Estimates, from a fitted model

# ML-estimated band gap energy [electron volts]; ML-estimated modulus of compression [GPa]
Sr3Pr6WO14: 3.80 120
CoSiAgF7: 4.91 48
GaAs<sub>0.82</sub>Bi<sub>0.18</sub>: 0.53 72
Sm<sub>0.9</sub>Eu<sub>0.1</sub>N: 1.30 160
CuEu(VO<sub>4</sub>)<sub>2</sub> (P2/c): 2.49 100
KSmGeSe<sub>3.95</sub>Te<sub>0.05</sub>: 2.13 24
Cs<sub>2</sub>Ni<sub>2.98</sub>Co<sub>0.02</sub>S<sub>4</sub>: 1.26 25
Zn0.92Y0.08O: 3.22 140
Sr<sub>6</sub>B<sub>3</sub>BiS<sub>12</sub> (P2<sub>1</sub>/c): 2.38 39
ZnSF: 2.91 67
SP<sub>2</sub>: 2.21 12
Zn<sub>3</sub>Hg<sub>3</sub>S<sub>2</sub>I<sub>8</sub>: 2.70 18
K<sub>2</sub>V<sub>0.6</sub>P<sub>0.4</sub>I<sub>3</sub>O<sub>11</sub>: 2.67 29
Na<sub>2</sub>Mo<sub>2</sub>Se<sub>2</sub>O<sub>11</sub>: 3.47 40
K<sub>2</sub>ZnSn<sub>3</sub>Se<sub>8</sub> (P2<sub>1</sub>2<sub>1</sub>2<sub>1</sub>): 1.99 19
In<sub>2</sub>SiO<sub>5</sub>: 4.55 130
K<sub>3</sub>CuH<sub>5</sub> (P4/mbm): 3.81 16
NiAlB<sub>14</sub>: 1.56 200
LaTeF: 1.76 71
Rh0.67S1.6O0.4: 1.28 100
FeBaO<sub>2</sub>: 1.71 90
Rb2TaC9Cl21: 2.55 7.6
InH<sub>4</sub>NCl<sub>4</sub>: 4.60 14
Eu<sub>2</sub>Al<sub>4</sub>GeS<sub>10</sub>: 2.74 46